ML estimates for known or invented materials (not calculations):

[an ML model of the study of a defect (r²SCAN, against HSE06's band edges)] AgGeSiP3 in Cm, interstitial Au (remark: further charges may be stable): defect formation energy E_f (E_F at midgap, most favorable chemical potentials) = 2.27 eV
[ML-r²SCAN+rVV10 with HSE06 band edges] PbTe in Fm-3m, Zn on Pb's site, in the growth that favours it most (remark: further charges may be stable): defect formation energy with E_F halfway between the VBM and CBM = 0.63 eV